{"compound": "Li2Fe3O5 (lithium iron oxide)", "space_group": "Pnna, #52", "method": "ML-r2SCAN+U", "ρ [g cm⁻³]": 4.6}
{"compound": "Ag2BeBr4", "space_group": "Pnma", "method": "ML-r2SCAN", "ratio of bulk to shear moduli (K/G)": 3.6}
{"compound": "MgF2(110) on top of AgScO2(01-12)", "method": "ML-r2SCAN+rVV10", "dipole-induced potential shift at the interface [eV]": 0.9}
{"compound": "BaAs2O6", "space_group": "P-31m, #162", "method": "ML-r2SCAN", "E_b (hole polaron) [meV]": 323}
{"compound": "Fe3BiPTe", "space_group": "P2_1/m, #11", "method": "ML-r2SCAN", "real part ε_1 of the complex permittivity for 633 nm light": 2}
{"compound": "Mg5ZnN4 (magnesium zinc nitride)", "space_group": "Pmmn, #59", "system": "(001) face", "method": "ML-r2SCAN", "predicted E_gap at the surface [eV]": 1.0}
{"compound": "LaYNi2 intermetallic", "space_group": "Amm2, #38", "method": "ML-r2SCAN", "longitudinal speed of sound [km/s]": 3.7}
{"compound": "Na2SFeO6", "space_group": "P4/mmm, #123", "method": "ML-r2SCAN+U", "ratio of bulk to shear moduli (K/G)": 1.9}
{"compound": "ZrPt2Ru3 intermetallic", "space_group": "P-1, #2", "method": "ML-r2SCAN", "elastic stiffness constant C33 [GPa]": 415}
{"compound": "MgFe4Rh5 intermetallic", "space_group": "P4/mmm, #123", "method": "ML-r2SCAN", "absorptive part ε_2 of the complex permittivity for 633 nm light": 31}
{"compound": "Na2BiSbS4", "space_group": "P2/m", "method": "ML-r2SCAN shifted to the HSE06 gap", "long-wavelength limit of the optical refractive index n_∞": 3.0}
{"compound": "Ca2Pt4CuP3 (calcium platinum copper phosphide)", "space_group": "P-3, #147", "method": "ML-r2SCAN", "solar absorptance of an opaque sample [%]": 47}
{"compound": "RaLa6MgCu4 intermetallic", "space_group": "P-4m2, #115", "method": "ML-r2SCAN", "ε_2^inter(1 eV)": 35}
{"compound": "Er3AlGa8SiRh4", "space_group": "Immm, #71", "method": "ML-r2SCAN", "smallest eigenvalue of the unscreened plasma frequency tensor [eV]": 2.4}
{"compound": "Sc2HfTeO8", "space_group": "I-42m, #121", "method": "ML-r2SCAN", "pressure derivative of the band gap [meV/GPa]": 34}
{"compound": "film of Mo(110) on Al-terminated Ti2AlC(0001)", "method": "ML-r2SCAN+rVV10", "remark": "this method failed a lab check", "W_ad (capped at 2γ_metal) [J/m2]": 4.3}